Machine-learning estimates, not calculations

P6$_{3}$mc ZnO(0001)B grown on R$\bar{3}$m AgScO$_{2}$(0001) by ML-estimated r2SCAN+rVV10 => W$_{sep}$ 2.19 J/m^2
P$\bar{3}$m1 SiTe$_{2}$(0001) grown on C2/c Ba$_{2}$ZnO$_{3}$(001) by ML-estimated r2SCAN+rVV10 (remark: this method failed a lab check: work of separation) => W$_{sep}$ 0.44 J/m^2
Fm$\bar{3}$m TiC(100) grown on P4/mmm TiAlN$_{2}$(110) [rock salt (100)] by ML-estimated r2SCAN+rVV10 => W$_{sep}$ 4.02 J/m^2
Pm$\bar{3}$m UO$_{3}$(110) grown on Pnma LaRhO$_{3}$(001) by ML-estimated r2SCAN+rVV10 => W$_{sep}$ 2.59 J/m^2
I41/amd WB(112) on I4/mcm W2B(101) by ML-estimated r2SCAN+rVV10 => W$_{sep}$ 5.54 J/m^2
Im-3m Mo(111) on P21/c BaO2H2(001) by ML-estimated r2SCAN+rVV10 (remark: this method failed a lab check: work of separation) => W$_{sep}$ 1.13 J/m^2
P4/mmm NbIr(101) grown on R$\bar{3}$m PtCoO$_{2}$(0001) by ML-estimated r2SCAN+rVV10 => W$_{sep}$ 6.71 J/m^2
P4/mmm CoPt(101) grown on R$\bar{3}$c Ni$_{3}$C(10$\bar{1}$4) by ML-estimated r2SCAN+rVV10 => W$_{sep}$ 3.88 J/m^2